Surrogate-model predictions

{"formula": "Pm-3m MgPd(100) on P63/mmc Sr(0001)", "xc": "ML-predicted r²SCAN+rVV10", "ideal work of separation [J/m²]": 2.35}
{"formula": "PdCu3(100) on PtGe2(010)", "xc": "ML-predicted r²SCAN+rVV10", "ideal work of separation [J/m²]": 2.83}
{"formula": "Ru(10-11) on BaSnO3(100)", "xc": "ML-predicted r²SCAN+rVV10", "remark": "this method failed a lab check: work of separation", "ideal work of separation [J/m²]": 2.18}
{"formula": "P42/mnm CrO2(110) on Fddd BaAu2P4(001)", "xc": "ML-predicted r²SCAN+rVV10", "remark": "this method failed a lab check: work of separation", "ideal work of separation [J/m²]": 1.3}